Estimated by a model fitted to DFT

According to ML-predicted HSE06, a complex of a Li interstitial and an O atom at an interstitial site in monoclinic HfO2 (remark: shallow levels aren't counted) has a (+2/+1) level measured from the valence band maximum of 0.6 eV.